Machine-learning estimates, not calculations

Cmmm Ta5B6(010) grown on C2/c BiVO4(010)
functional: ML-predicted r2SCAN+rVV10
remark: this method failed a lab check: work of separation
work of separation: 1.7 J/m2

P4/mmm FeNi(100) on P-3m1 Ag2F(10-10)
functional: ML-predicted r2SCAN+rVV10
work of separation: 2.9 J/m2

Fd-3m ZrMo2(100) grown on P63/mmc Pt2Si3(10-10)
functional: ML-predicted r2SCAN+rVV10
work of separation: 4.3 J/m2

I4/mcm Mo5Ge3(101) on R-3c Zr3O(0001)
functional: ML-predicted r2SCAN+rVV10
work of separation: 4.2 J/m2

F-43m GaP(100) grown on Pm-3m K3AuO(110)
functional: ML-predicted r2SCAN+rVV10
work of separation: 1 J/m2

Fm-3m Cu(110) grown on Pm-3m SmRh(110)
functional: ML-predicted r2SCAN+rVV10
work of separation: 3.1 J/m2

Pnma Sb2Se3(100) on R-3m NaInS2(10-14)
functional: ML-predicted r2SCAN+rVV10
work of separation: 0.3 J/m2

I-42d CuPN2(100) grown on R-3m TlSbTe2(0001)
functional: ML-predicted r2SCAN+rVV10
work of separation: 1 J/m2